Machine-learning estimates, not calculations

Calculations on one N atom in an interstitial position and an extra Mn atom between lattice sites on neighbouring sites in monoclinic HfO2 in P21/c with surrogate HSE06 yield a binding energy of the complex formed via Mn_i(+2) + N_i(+1) → Mn_i–N_i(+3) of 0.55 eV.